# Approximate values from a learned model for materials that may not exist

Crystal; Space group; Functional; Result
Ba6 N2 Sn1 Ta1; Pm3̄m; ML-r²SCAN; plasma frequency 2.25 eV
Sr8NiPd2; C2/m; ML-r²SCAN+rVV10; plasma frequency 2.09 eV
Al3 Pd4 Zn1; R3̄m; ML-r²SCAN; plasma frequency 7.68 eV
Cr2 Na3 Pt1; R3̄m; ML-r²SCAN, from the Fermi surface; mean plasma frequency 2.85 eV
Ag24 Cr3 Mn3 Pt2; I4mm; ML-r²SCAN; plasma frequency 4.45 eV
Mn4 S8 Sb1 Te3 V2; Pnma; ML-r²SCAN+rVV10; plasma frequency 1.16 eV
Hg1 In1 Tl2; Cmmm; ML-r²SCAN; plasma frequency 7.69 eV
Ge2 Sn1 Sr12 Zn3; P2; ML-r²SCAN; plasma frequency 1.19 eV
Al2 Au3 Pd1 Ta3; P4mm; ML-r²SCAN; plasma frequency 4.26 eV
Tc2 U1; Cmcm; ML-r²SCAN; plasma frequency 3.27 eV
Hf5Rh6Zn; Immm; ML-r²SCAN; plasma frequency 4.05 eV
Al7 Au1 Sr2; P4̄m2; ML-r²SCAN; plasma frequency 4.11 eV
Ga1 Ru2 Sb1; P4/ncc; ML-r²SCAN+rVV10; plasma frequency 4.65 eV
Bi1 Pb4; R3̄m; ML-r²SCAN; plasma frequency 6.87 eV
ordered BaAuAs₀.₅P₀.₅; P6̄m2; ML-r²SCAN+rVV10; plasma frequency 0.95 eV
Nd1 Sb1 Te1; P4/nmm; ML-r²SCAN+rVV10; plasma frequency 4.37 eV
Au27 In12 Mg3 Ni4 Sb1; R3̄m; ML-r²SCAN; plasma frequency 4.83 eV
Ba1 Pd2 S4 Sn1; I4̄2m; ML-r²SCAN; plasma frequency 1.73 eV
In1 La1 Ru2; Pna2₁; ML-r²SCAN; plasma frequency 2.11 eV
Au2 Ca2 Sr3; C2/m; ML-r²SCAN; plasma frequency 2.86 eV
Fe8 Ir4 Pd3 Sr24; R3̄m; ML-r²SCAN; plasma frequency 1.40 eV
Ca2 Sn4 Sr1; C2/c; ML-r²SCAN; plasma frequency 1.67 eV
AgSn5Te6; C2/m; ML-r²SCAN+rVV10; plasma frequency 3.11 eV
Ga1 In7 La12 Y3 Zn1; Cmmm; ML-r²SCAN; plasma frequency 1.97 eV
BaSr5Fe6; Cmmm; ML-r²SCAN; plasma frequency 1.78 eV
Mn3 Ni1; I4/mmm; ML-r²SCAN, from the Fermi surface; mean plasma frequency 3.75 eV
Bi5Si4O; Immm; ML-r²SCAN; plasma frequency 4.14 eV
ordered Hf₀.₆Zr₀.₄; Immm; ML-r²SCAN; plasma frequency 3.95 eV
Mg1 Pt9 Zr2; P4/mmm; ML-r²SCAN; plasma frequency 3.82 eV
Ba3 N6 Nb2 Ta1; C2/m; ML-r²SCAN; plasma frequency 3.49 eV
F2 Mg1 Y1; R3̄m; ML-r²SCAN+rVV10; plasma frequency 3.13 eV
Au1 C1 Ti1 Zr2; P4/mmm; ML-r²SCAN; plasma frequency 3.06 eV